Output of a DFT surrogate (not first-principles results)

ML-r2SCAN with HSE06 band edges run on rubidium calcium cadmium fluoride (Rb2CaCdF6) in Pmc2_1, #26, F vacancy defect, under the most favorable growth conditions for the defect (remark: further charges may be stable) finished: formation energy with Fermi level in mid gap = 0.09 eV
ML-r2SCAN with HSE06 band edges run on SrZn2As2 in Pnma, Zn on Sr's site, in the growth that favours it most (remark: further charges may be stable) finished: formation energy with Fermi level in mid gap = 0.95 eV
an ML model of the study of a defect (r2SCAN, against HSE06's band edges, with one trapped carrier's self-interaction removed) run on zinc blende ScP, Mg-on-Sc substitution (remark: further charges may be stable) finished: defect's formation energy in mid-gap, under the growth that favours it = 0.73 eV
ML-r2SCAN+rVV10 with HSE06 band edges run on lead tin sulfide (PbSnS2) in R3m, #160, S-on-Pb antisite, under the most favorable growth conditions for the defect (remark: further charges may be stable) finished: formation energy with Fermi level in mid gap = 0.72 eV
ML-r2SCAN with HSE06 band edges run on TbH10C11N2O11 in P-1, S on N's site, in the growth that favours it most (remark: further charges may be stable) finished: formation energy with Fermi level in mid gap = 3.06 eV
an ML model of the study of a defect (r2SCAN+rVV10, against HSE06's band edges) run on ordered Mg0.5Zn0.5SnAs2 in I-4, #82, Ga-on-Sn substitution (remark: further charges may be stable) finished: defect's formation energy in mid-gap, under the growth that favours it = 0.41 eV
an ML model of the study of a defect (r2SCAN, against HSE06's band edges) run on Ra3BaO4 in Pm-3m, interstitial H (remark: further charges may be stable) finished: defect's formation energy in mid-gap, under the growth that favours it = 0.28 eV
an ML model of the study of a defect (r2SCAN, against HSE06's band edges) run on ordered MgSn0.5Si0.5As2 in I-4, #82, Sn-on-Si antisite (remark: further charges may be stable) finished: defect's formation energy in mid-gap, under the growth that favours it = 0.01 eV
ML-r2SCAN with HSE06 band edges run on francium rubidium arsenide (FrRb2As) in Fm-3m, #225, Rb self-interstitial, under the most favorable growth conditions for the defect (remark: further charges may be stable) finished: formation energy with Fermi level in mid gap = 1.26 eV
ML-r2SCAN with HSE06 band edges run on nickel zinc indium sulfide (NiZn2InS4) in I-42m, #121, In-on-Zn antisite, under the most favorable growth conditions for the defect (remark: further charges may be stable) finished: formation energy with Fermi level in mid gap = 0.18 eV
an ML model of the study of a defect (r2SCAN+rVV10, against HSE06's band edges) run on Au2(SeO3)2(SeO4) in Cmc2_1, #36, C-on-O substitution (remark: further charges may be stable) finished: defect's formation energy in mid-gap, under the growth that favours it = 4.76 eV
ML-r2SCAN+rVV10 with HSE06 band edges run on barium magnesium arsenide (Ba2MgAs4) in Fdd2, #43, Ba vacancy defect, under the most favorable growth conditions for the defect (remark: further charges may be stable) finished: formation energy with Fermi level in mid gap = 2.12 eV
ML-r2SCAN with HSE06 band edges run on Hf2ON2 in P1, #1, La-on-Hf substitution, under the most favorable growth conditions for the defect (remark: further charges may be stable) finished: formation energy with Fermi level in mid gap = 2.52 eV
an ML model of the study of a defect (r2SCAN+rVV10, against HSE06's band edges) run on Ta2Se3S6 in P-1, #2, N-on-S substitution (remark: further charges may be stable) finished: defect's formation energy in mid-gap, under the growth that favours it = 2.17 eV
ML-r2SCAN with HSE06 band edges run on copper zirconium selenide (Cu2ZrSe3) in Cc, #9, Zr self-interstitial, under the most favorable growth conditions for the defect (remark: further charges may be stable) finished: formation energy with Fermi level in mid gap = 3.20 eV
an ML model of the study of a defect (r2SCAN+rVV10, against HSE06's band edges) run on ZnInAsSe in P-4m2, interstitial S (remark: further charges may be stable) finished: defect's formation energy in mid-gap, under the growth that favours it = 2.10 eV